Estimates for ideal, clean interfaces

RbHoSe2(10-11) [R-3m]/Ga2Te5(101) [I4/m] junction; estimated r2SCAN+rVV10; work per unit area to separate the interface into two free surfaces 0.39 J m⁻²
NiSb(10-10) [P6_3/mmc]/MnIr(110) [P4/mmm] junction; estimated r2SCAN+rVV10; work per unit area to separate the interface into two free surfaces 2.57 J m⁻²
Zn(10-10) [P6_3/mmc]/Pt3Ge2(100) [Pnma] junction; estimated r2SCAN+rVV10; work per unit area to separate the interface into two free surfaces 2.61 J m⁻²
AlF3(0001) [R-3c]/BeO2H2(101) [P2_12_12_1] junction; estimated r2SCAN+rVV10; work per unit area to separate the interface into two free surfaces 1.16 J m⁻²
BaTiO3(100) [P4mm]/LaAsTe(001) [Pnma] junction; estimated r2SCAN+rVV10; work per unit area to separate the interface into two free surfaces 1.47 J m⁻²
Fd-3m NdMg2(111) on P6/mmm FeSn(10-10); estimated r2SCAN+rVV10; work per unit area to separate the interface into two free surfaces 2.42 J m⁻²
Sc5Ge3(10-10) [P6_3/mcm]/YSi(001) [Cmcm] junction; estimated r2SCAN+rVV10; work per unit area to separate the interface into two free surfaces 2.12 J m⁻²
Pnma Cr3C(010) on P63mc BeO(10-10); estimated r2SCAN+rVV10 (remark: this method failed a lab check: work of separation); work per unit area to separate the interface into two free surfaces 2.68 J m⁻²
I4/mmm Gd2BiO2(101) on Fd-3m YRh2(100); estimated r2SCAN+rVV10; work per unit area to separate the interface into two free surfaces 2.35 J m⁻²
Sc2C(0001) [P-3m1]/CoAsS(010) [Pca2_1] junction; estimated r2SCAN+rVV10 (remark: this method failed a lab check: work of separation); work per unit area to separate the interface into two free surfaces 3.22 J m⁻²
R-3m HgIn(01-12) on Cmce LaOS(201); estimated r2SCAN+rVV10 (remark: this method failed a lab check: work of separation); work per unit area to separate the interface into two free surfaces 0.68 J m⁻²
P42/mnm MgF2(101) on P63mc BeO(10-10); estimated r2SCAN+rVV10; work per unit area to separate the interface into two free surfaces 1.5 J m⁻²
YAlO3(100)/V(110) interface; estimated r2SCAN+rVV10 (remark: this method failed a lab check: a work of adhesion's change between two substrates); reversible work per unit area to separate the interface into two free surfaces 2.33 J m⁻²
NbAs2(20-1) [C2/m]/ThCl4(101) [I4_1/amd] junction; estimated r2SCAN+rVV10 (remark: this method failed a lab check: work of separation); work per unit area to separate the interface into two free surfaces 0.54 J m⁻²
Ta5N6(0001) [P6_3/mcm]/ScS(100) [Fm-3m] junction; estimated r2SCAN+rVV10; work per unit area to separate the interface into two free surfaces 1.46 J m⁻²
MgB2(0001) [P6/mmm]/WO3(001) [P4/nmm] junction; estimated r2SCAN+rVV10 (remark: this method failed a lab check: work of separation); work per unit area to separate the interface into two free surfaces 1.76 J m⁻²